formula & symmetry & method & predicted Eg [eV] \\
\hline
CdPdSn2O7 & Cmcm, No. 63 & ML-DFT-HSE06 & 2.46 \\
MgBe2(PO4)2 & C2/c, No. 15 & ML-DD-r2SCANH with spin-orbit coupling & 10.46 \\
Se8H2O3F2 & P-1 & ML-DFT-HSE06 & 2.46 \\
TiRuS3 & P2_1/c, No. 14 & ML-DFT-HSE06 & 0.73 \\
Ga2Te3MoS2 & Cm, No. 8 & ML-DFT-HSE06 & 0.77 \\
Y4Sc8Te21 & Fd-3m, No. 227 & ML-DFT-HSE06 & 0.00 \\
Ti2VSn9S18 & Cmmm, No. 65 & ML-DFT-HSE06 & 0.07 \\
AlZnAsSe & R3m, No. 160 & ML-DFT-HSE06 & 2.37 \\
K2ZnSi2O6 & C2221 & ML-DFT-HSE06 & 5.73 \\
Li3CaYSiN4 & C2/m, No. 12 & ML-DFT-HSE06 & 3.13 \\
Mg2CdS3 & Fdd2, No. 43 & ML-DFT-HSE06 & 3.60 \\
K3As3O6(BO3)2 & P-62m, No. 189 & ML-DD-RSH-CAM with spin-orbit coupling & 8.51 \\
Na3YAs2Se6 & C2/m, No. 12 & ML-DFT-HSE06 & 2.10 \\
Tl2Se & Ama2, No. 40 & ML-DFT-HSE06 & 0.74 \\
Pb2TiRuO6 & Cmme, No. 67 & ML-DFT-HSE06 & 1.42 \\
Cs2Pb2Cl5F & Amm2, No. 38 & ML-DFT-HSE06 & 3.15 \\